Estimates for ideal, clean interfaces

When monoclinic ZrS3 (001) with an orthorhombic Rh2O3 (100) overlayer is calculated with ML-predicted r2SCAN+rVV10, the W_sep is 1.08 J m⁻².

We ran ML-predicted r2SCAN+rVV10 on tetragonal K2UO4 (001) with a cubic HgPo (100) overlayer (remark: this method failed a lab check: work of separation) and found that its W_sep is 0.44 J m⁻².

When cubic K2SiF6 (110) with a cubic Nb (110) overlayer is calculated with ML-predicted r2SCAN+rVV10 (remark: this method failed a lab check: work of separation), the W_sep is 0.47 J m⁻².

We ran ML-predicted r2SCAN+rVV10 on tetragonal Sr3Ti2O7 (001) with a tetragonal SrGa4 (112) overlayer (remark: this method failed a lab check: work of separation) and found that its W_sep is 0.7 J m⁻².

When rhombohedral GaBO3 (10-11) with a tetragonal Zr2Si (211) overlayer is calculated with ML-predicted r2SCAN+rVV10 (remark: this method failed a lab check: work of separation), the W_sep is 2.18 J m⁻².

We ran ML-predicted r2SCAN+rVV10 on Fm-3m LaH2(110) on I41/amd TiO2(112) (remark: this method failed a lab check: work of separation) and found that its W_sep is 1.33 J m⁻².

We ran ML-predicted r2SCAN+rVV10 on hexagonal NbAu2 (10-10) with a hexagonal ZrNi3 (0001) overlayer and found that its W_sep is 4.82 J m⁻².

When tetragonal AgGaTe2 (110) with a cubic Pb (100) overlayer is calculated with ML-predicted r2SCAN+rVV10 (remark: this method failed a lab check: work of separation), the W_sep is 0.5 J m⁻².

When rhombohedral NaBiO3 (0001) with a cubic LaRu2 (111) overlayer is calculated with ML-predicted r2SCAN+rVV10 (remark: this method failed a lab check: work of separation), the W_sep is 5 J m⁻².

We ran ML-predicted r2SCAN+rVV10 on cubic CuI (100) with a cubic TbMg (100) overlayer (remark: this method failed a lab check: work of separation) and found that its W_sep is 1.96 J m⁻².

When P-4m2 AlInP2(112) [zincblende (110)] on Fm-3m LiBr(100) is calculated with ML-predicted r2SCAN+rVV10, the W_sep is 0.27 J m⁻².

We ran ML-predicted r2SCAN+rVV10 on Pm-3n V3Si(110) on Pm-3m ScRh3(111) and found that its W_sep is 4.94 J m⁻².

When rhombohedral Ca2AsI (0001) with a tetragonal NbIr (100) overlayer is calculated with ML-predicted r2SCAN+rVV10 (remark: this method failed a lab check: work of separation), the W_sep is 0.74 J m⁻².

We ran ML-predicted r2SCAN+rVV10 on Pm-3n V3Si(100) on Pn-3m Ag2O(100) (remark: this method failed a lab check: work of separation) and found that its W_sep is 4.61 J m⁻².

We ran ML-predicted r2SCAN+rVV10 on rhombohedral Al4C3 (0001) with a cubic BP (100) overlayer and found that its W_sep is 2.03 J m⁻².

When hexagonal CdBr2 (0001) with a rhombohedral RbLuS2 (0001) overlayer is calculated with ML-predicted r2SCAN+rVV10, the W_sep is 0.24 J m⁻².